Machine-learning estimates, not calculations

compound & space group & system & theory & migration barrier [eV] \\
\hline
monoclinic zirconium(IV) oxide & #14 & As diffusing interstitially, q=+1 & ML-DFT-r2SCAN & 2.76 \\
monoclinic hafnium(IV) oxide & #14 & O-vacancy-assisted migration of O-site Te, q=0 & ML-estimated DFT-HSE06 & 3.34 \\
rhombohedral lithium metatantalate & #161 & Ge diffusing interstitially, q=+4 & estimated DFT-r2SCAN & 2.6 \\
zinc-blende ZnTe & #216 & He diffusing interstitially, q=+2 & ML-DFT-HSE06 & 0.8 \\
rhombohedral lanthanum aluminium oxide & #167 & W diffusing interstitially, q=+4 & ML-predicted DFT-HSE06 & 2.54 \\
4H-carborundum & #186 & vanadium diffusing interstitially, q=0 & ML-DFT-r2SCAN & 2.8 \\
tetragonal tin(II) oxide & #129 & Br diffusing interstitially, q=+1 & ML-estimated DFT-HSE06 & 0.74 \\
diamond-cubic carbon & #227 & Y diffusing interstitially, q=+1 & estimated DFT-r2SCAN & 2.95 \\
bixbyite scandium sesquioxide & #206 & W diffusing interstitially, q=+2 & surrogate DFT-HSE06 & 2.5 \\
rutile tin(IV) oxide & #136 & Lu diffusing interstitially, q=+3 & ML-DFT-HSE06 & 1.6 \\
fcc elemental rhodium & #225 & He diffusing interstitially & ML-estimated DFT-r2SCAN & 0.42 \\
zinc-blende ZnS & #216 & Zn-vacancy-assisted migration of Zn-site Re, q=+1 & ML-predicted DFT-r2SCAN & 2.13 \\
β-trisilicon tetranitride & #176 & Ta diffusing interstitially, q=0 & surrogate DFT-r2SCAN & 1.12 \\
zinc-blende boron monoarsenide & #216 & Cr diffusing interstitially, q=+1 & ML-DFT-r2SCAN & 2.06 \\
ZrSiO4 & I41/amd & N migration by the interstitial mechanism, zircon-type, charge -1 & ML-DFT-HSE06 & 1.37 \\
zinc-blende indium monophosphide & #216 & W diffusing interstitially, q=+4 & ML-predicted DFT-r2SCAN & 1.79 \\
orthorhombic disilicon dinitride oxide & #36 & Be diffusing interstitially, q=0 & ML-estimated DFT-HSE06 & 1.53 \\
θ-aluminum(III) oxide & #12 & Al-vacancy-assisted migration of Al-site W, q=0 & estimated DFT-r2SCAN & 3.04 \\
wurtzite beryllium monoxide & #186 & O-vacancy-assisted migration of O-site Se, q=0 & surrogate DFT-r2SCAN & 5.1 \\
zircon-type hafnium(IV) silicate & #141 & Ta diffusing interstitially, q=0 & ML-predicted DFT-r2SCAN & 0.75 \\
rock-salt magnesium monoxide & #225 & As diffusing interstitially, q=+1 & ML-predicted DFT-r2SCAN & 0.75 \\
fluorite-type calcium difluoride & #225 & F-vacancy-assisted migration of F-site As, q=-1 & ML-predicted DFT-r2SCAN & 2.05 \\
zinc-blende gallium monoarsenide & #216 & W diffusing interstitially, q=0 & estimated DFT-HSE06 & 1.39 \\
diamond-cubic elemental silicon & #227 & Si-vacancy-assisted migration of Si-site Ag, q=-2 & estimated DFT-HSE06 & 1.67 \\